# ML-estimated second-order elastic constant C12 of Ca3DyB3O9: 34.2 GPa